Learned estimates of DFT results (not simulated directly).

## Ga4PtO8 (gallium platinum oxide) (C2/m), O monovacancy, under the most favorable growth conditions for the defect
ML-r²SCAN with HSE06 band edges results
remark: further charges may be stable
defect formation energy at mid-gap: 1.92 eV

## Sr2ScGaO5 (Ima2), Cl on O's site
an ML model of the study of a defect (r²SCAN+rVV10, against HSE06's band edges) results
remark: further charges may be stable
formation energy of the defect with the Fermi level at mid-gap, under growth conditions that favour it: 1.35 eV

## MgAl2GeN4 (I-42m), interstitial Fe
an ML model of the study of a defect (r²SCAN, against HSE06's band edges) results
remark: further charges may be stable
formation energy of the defect with the Fermi level at mid-gap, under growth conditions that favour it: 5.34 eV

## CO2 (P42/mnm), N on the O site, under the most favorable growth conditions for the defect
ML-r²SCAN with HSE06 band edges results
remark: further charges may be stable
defect formation energy at mid-gap: 3.84 eV